Estimates from a network trained on simulations for real and hypothetical materials:

| formula | symmetry | method | result |
|---|---|---|---|
| tetragonal La2FeSb4 | P-4m2 | ML-r2SCAN+rVV10 | estimated SOC-corrected band gap 0.00 eV |
| tetragonal HoMgHfFe | P4mm | ML-r2SCAN meta-GGA | reflectance (λ = 650 nm) 53.6 % |